These calculated values have been blurred a little, so none is exact

Q: What does approximate HSE06 give for Li on Ga's site next to Zn on Ga's site in wurtzite GaN (remark: the host may rearrange around Li_Ga–Zn_Ga(0))?
A: The binding energy of the complex formed via Li_Ga(0) + Zn_Ga(0) → Li_Ga–Zn_Ga(0) is 1.21 eV.

Q: What does approximate HSE06 give for P occupying one S site directly beside a vacancy left by a missing S atom in 2H-MoS2?
A: The complex binding energy with E_F at the valence band's top is 0.1 eV.